{"compound": "CuPd(110) coating on corundum-type In₂O₃(11−20)", "method": "ML-r²SCAN+rVV10", "remark": "this method failed a lab check", "work of separation [J/m²]": 1.59}
{"compound": "Os(0001) coating on CaMoO₄(001)", "method": "ML-r²SCAN+rVV10", "remark": "this method failed a lab check", "work of separation [J/m²]": 1.00}
{"compound": "Al(001) coating on NbSi₂(0001)", "method": "ML-r²SCAN+rVV10", "remark": "this method failed a lab check", "work of separation [J/m²]": 3.01}
{"compound": "Ag(001) coating on Li₂O(110)", "method": "ML-r²SCAN+rVV10", "remark": "this method failed a lab check", "work of separation [J/m²]": 0.82}
{"compound": "Sb(0001) on BN(0001) (layered boron nitride structure)", "method": "ML-r²SCAN+rVV10", "remark": "this method failed a lab check", "work of separation [J/m²]": 0.27}
{"compound": "Fe(110) coating on Al₂SiO₅(001)", "method": "ML-r²SCAN+rVV10", "remark": "this method failed a lab check", "work of separation [J/m²]": 1.29}
{"compound": "Pt₃Sn(111) coating on LiCl(001)", "method": "ML-r²SCAN+rVV10", "remark": "this method failed a lab check", "work of separation [J/m²]": 0.41}
{"compound": "Tl(0001) coating on Y₂SiO₅(001)", "method": "ML-r²SCAN+rVV10", "remark": "this method failed a lab check", "work of separation [J/m²]": 0.59}